A fitted model's guesses for real and hypothetical materials (not calculations)

Formula & Space group & Method & Result \\
\hline
Cu5CaAs2 & Immm, #71 & ML-r²SCAN & fraction of daylight transmitted by a 10-nm-thick film 41.1 % \\
ordered CoSe0.375S1.625 & Pm, #6 & ML-r²SCAN & absorption cross section per unit volume of a small sphere in water from 400 to 700 nm 11.6 μm²/μm³ \\
Ir2Sr8N & C2/m, #12 & ML-r2SCAN+rVV10 & absorption cross section per unit volume of a small sphere in water from 700 to 1350 nm 11.0 μm²/μm³ \\
Tl3NpHf6Ra2Se6S15 & C2/m, #12 & ML-r2SCAN+rVV10 & mh* (DOS) 2.24 m_0 \\
Ba2ScGaO5 & Cmc21 & ML-r2SCAN+rVV10 & largest gap in the phonon spectrum 10 cm-1 \\
Pd2MnSrGe & P4/mmm, #123 & ML-r²SCAN & λ × ρ0 20.3 ×10⁻¹⁶ Ω m² \\
PdCuY2O6 & P21/c, #14 & ML-GW (G0W0 from r2SCAN) & predicted smallest direct gap 1.46 eV \\
CuBaTe2P7 & Ama2, #40 & ML-r²SCAN & maximum magnetic moment on an individual atom 0.245 μB \\
ordered Na2AlTa0.5Nb0.5O5 & Pm, #6 & ML-r²SCAN & largest electromechanical coupling k_t² 2.81 % \\
Ba2NiB2O6 & R-3m, #166 & ML-r2SCAN+U & splitting between the lowest CB and the next like-spin CB 0.12 eV \\
Pd5GaP & P4/mmm & ML-r²SCAN & interband imaginary permittivity ε″ at 1 eV 45.7 \\
La6In2ONb & Fm-3m, #225 & ML-r2SCAN+rVV10 & interband imaginary permittivity ε″ at 2 eV 18.6 \\